Estimates for ideal, clean interfaces

trigonal BeF₂ (101̄1) with a hexagonal Ru (0001) overlayer was studied in ML-estimated r2SCAN+rVV10 (remark: this method failed a lab check: work of separation), where its work of separation (WoS) equals 0.7 J/m^2.
tetragonal CrO₂ (101) with a hexagonal CoSn (0001) overlayer was studied in ML-estimated r2SCAN+rVV10, where its work of separation (WoS) equals 2.3 J/m^2.
Within ML-estimated r2SCAN+rVV10, tetragonal FeGa₃ (111) with a trigonal Li₂ZrF₆ (101̄0) overlayer is found to have a work of separation (WoS) of 0.3 J/m^2.
orthorhombic Ag₂BaSnS₄ (100) with a trigonal PdTe₂ (0001) overlayer was studied in ML-estimated r2SCAN+rVV10 (remark: this method failed a lab check: work of separation), where its work of separation (WoS) equals 0.4 J/m^2.